Rough figures, taken from calculations and perturbed at random

- monoclinic ZrO2, Ba on Zr's site: approximate HSE06 (remark: the host may rearrange around Ba_Zr(0)) energy of the 0/-2 transition above the valence band top 0.88 eV
- HfZrO4 (Pc), V_O-V_Zr pair, an ordered alloy: approximate HSE06 ε(-2/-3) − E_V 5.22 eV
- zinc-blende GaAs, Cu in place of one Ga atom: approximate HSE06 -1/-2 level relative to the VBM 0.44 eV
- quartz (SiO2) (P3221), Sn on Si's site next to Zr on Si's site: approximate HSE06 binding energy of the neutral pair 0.1 eV
- silicon, complex of Au substituting for Si and S at a Si site: approximate HSE06 (remark: at or just beyond a band edge in HSE06) (+2/+1) level measured from the valence band maximum 0.02 eV
- C (Fd-3m), Be on the C sublattice and an interstitial C atom side by side: approximate HSE06 (remark: Be_C–C_i(0) has rearranged away from the named sites) 0/-2 charge-state transition energy above the VBM 4.81 eV
- wurtzite AlN, B on Al's site next to a vacancy of Al: approximate HSE06 (remark: B_Al–v_Al can rearrange into a lower defect; v_Al can rearrange into a lower defect) binding energy (positive if they attract) (B_Al(0) + v_Al(-2) → B_Al–v_Al(-2)) 0.27 eV
- monoclinic HfO2, substitutional Zr on the Hf sublattice beside Ti on the Hf site: approximate HSE06 energy of the -1/-2 transition above the valence band top 4.91 eV
- Si2N2O (Cmc21), F_O-V_Si complex: approximate HSE06 thermodynamic charge transition level (-1/-2) from the valence band 2.41 eV
- 4H-SiC, 1NN complex of Al substituting for Si with the Be-on-Si substitution: approximate HSE06 -2/-3 thermodynamic level (from VBM) 1.57 eV
- GaP (F-43m), interstitial Ge atom [+2], zinc-blende: approximate r2SCAN migration barrier (in all three dimensions) 1.26 eV
- BN, mobile interstitial Ti with charge +2, hexagonal, unpaired electrons: 2: approximate r2SCAN kinetic barrier to long-range diffusion (within the (0 0 1) plane) 1 eV
- zinc-blende SiGe (F-43m), substitutional P on the Si site in the first coordination shell of C on the Si sublattice, an ordered alloy: approximate HSE06 (remark: C_Si–P_Si(+1) can rearrange into a lower defect; C_Si–P_Si(0) can rearrange into a lower defect; at or just beyond a band edge in HSE06) location of ε(+1/0) above the valence band edge 1.15 eV
- In2O3 (Ia-3), K interstitial [+1], bixbyite: approximate r2SCAN migration barrier (in all three dimensions) 1.57 eV
- 2H-MoS2, complex of Cl on the S sublattice and one Ta atom in place of a host Mo atom at nearest-neighbour separation: approximate HSE06 binding energy of the pair in charge state 0 0.62 eV
- HfSiO4 (I41/amd), Al_Si-Y_Hf pair: approximate HSE06 (remark: the host may rearrange around Al_Si–Y_Hf(+1)) energy of the +1/-1 transition above the valence band top 0.2 eV
- quartz-type GeO2, Al on Ge's site next to P on Ge's site: approximate HSE06 +1/0 charge-state transition energy above the VBM 0.91 eV
- tetragonal SrTiO3, single Sc atom replacing Ti next to Sc substituting for Ti: approximate HSE06 (remark: sensitive to the host's soft mode; the perfect host can distort, which the reference lacks) binding energy (positive if they attract) (Sc_Ti(-1) + Sc_Ti(-1) → Sc_Ti–Sc_Ti(-2)) -0.42 eV
- wurtzite ZnO, Ag on Zn's site next to Na on Zn's site: approximate HSE06 transition level below conduction band (0/-1) 1.93 eV
- fluorite CaF2, Ga_Ca-V_Ca pair in the -1 charge state: approximate HSE06 migration enthalpy (in all three dimensions) 1.25 eV
- 2H-WSe2 (P63/mmc), N on Se's site next to a vacancy of W: approximate HSE06 binding energy of the pair in charge state -1 0.26 eV
- β-Ga2O3, nearest-neighbor pair of a H interstitial and C substituting for O: approximate HSE06 position of the +1/-1 level above the VBM 2.17 eV
- alpha-Al2O3, C at an O site next to Mg in place of one Al atom: approximate HSE06 (remark: C_O–Mg_Al(+5) may not be converged; the host may rearrange around C_O–Mg_Al(+3)) ε(+5/+3) − E_V 1.63 eV
- bixbyite Y2O3, Zn on Y's site: approximate HSE06 (remark: the host may rearrange around Zn_Y(+1)) CBM-referenced depth of ε(+1/0) 4.75 eV
- hexagonal La2O3, Si on La's site next to interstitial H: approximate HSE06 binding energy (positive if they attract) (Fermi level at the host's own trapped hole's level) 0.73 eV
- wurtzite GaN, S on N's site next to Si on Ga's site: approximate HSE06 binding energy associated with S_N(+1) + Si_Ga(+1) → S_N–Si_Ga(+2) -0.41 eV
- zinc-blende ZnSe, N_Se-V_Se pair in charge state +1: approximate HSE06 long-range migration barrier (in all three dimensions) 2.49 eV
- cuprite Cu2O, complex of Zn substituting for Cu and Cl substituting for O at nearest-neighbour separation: approximate HSE06 (remark: the host may rearrange around Cl_O–Zn_Cu(-1); the host may rearrange around Cl_O(-1)) fixed-charge binding energy for Cl_O(-1) + Zn_Cu(0) → Cl_O–Zn_Cu(-1) 0.62 eV
- β-Si3N4, complex of Mg on the Si sublattice and the Al_Si substitutional defect at nearest-neighbour separation: approximate HSE06 transition level above valence band (0/-1) 0.51 eV
- rutile SnO2 (P42/mnm), Al substituting for Sn next to one Al atom in place of a host Sn atom: approximate HSE06 binding energy (positive if they attract) (between neutral defects) 0.4 eV
- InGaZnO4 (P2/m), Zn_Ga-V_O pair, an ordered alloy: approximate HSE06 binding energy for all-neutral constituents 2.34 eV
- cubic Sc2O3 (Ia-3), F_O substitution: approximate HSE06 transition level above valence band (0/-1) 5.36 eV